Surrogate-model predictions

ML-predicted r2SCAN+rVV10 gives MoSe2(0001) covered by BaCu2O2(100) a work of separation of 0.59 J/m2.
ML-predicted r2SCAN+rVV10 gives CoGe2(201) covered by TiRu(111) a work of separation of 3.86 J/m2.